formula & symmetry & system & functional & remark & formation energy with Fermi level at valence band top (charge 0) [eV] \\
\hline
ZnGa2Se2S2 & R-3m & Zn vacancy, in the growth that favours it most & ML-r²SCAN+rVV10 with HSE06 band edges & further charges may be stable & 1.98 \\